Estimates from a network trained on simulations for real and hypothetical materials:

ML-r²SCAN with HSE06 band edges run on Al7GaN8 (Cm, monoclinic), N-on-Al antisite defect (remark: further charges may be stable) finished: transition level above valence band (0/-1) = 2.73 eV
ML-HSE06 hybrid DFT run on IrS2 (Pnma), P on S's site (remark: further charges may be stable) finished: transition level above valence band (0/-1) = 0.01 eV
ML-r²SCAN with HSE06 band edges run on magnesium tin nitride (I-42d, tetragonal), In dopant on a Sn site (remark: further charges may be stable) finished: transition level above valence band (0/-1) = 0.66 eV
ML-HSE06 hybrid DFT run on FeMn2N3 (C2/c, monoclinic), Nb dopant on a Mn site (remark: further charges may be stable) finished: transition level above valence band (0/-1) = 1.33 eV
ML-r²SCAN with HSE06 band edges run on CuGe2AlS4 (I-42m, tetragonal), F dopant on a S site (remark: further charges may be stable) finished: transition level above valence band (0/-1) = 0.98 eV
ML-DD-RSH-CAM run on Sr2In9GaTe6As6 (Cc), Li on In's site (remark: further charges may be stable) finished: transition level above valence band (0/-1) = 0.11 eV
ML-r²SCAN+rVV10 with HSE06 band edges run on SnGeS3 (P21/c, monoclinic), Al dopant on a Ge site (remark: further charges may be stable) finished: transition level above valence band (0/-1) = 0.15 eV
ML-r²SCAN with HSE06 band edges run on MgSiO3 (R-3c), interstitial H (remark: further charges may be stable) finished: transition level above valence band (0/-1) = 5.30 eV